Learned estimates of DFT results

compound & method & remark & E$_c$ − E$_F$ at the interface [eV] \\
\hline
Ru$_2$P contact on InGaAs$_2$(001) & ML-r2SCAN with HSE06 band edges & this method failed a lab check & -0.05 \\
MoN contact on O-terminated diamond(111) & ML-r2SCAN with HSE06 band edges & this method failed a lab check & 3.27 \\
NbH$_2$ contact on 3C-SiC(110) & ML-r2SCAN with HSE06 band edges & this method failed a lab check & 0.56 \\
ZrSi on GaN(000-1) & ML-r2SCAN with HSE06 band edges & this method failed a lab check & 0.42 \\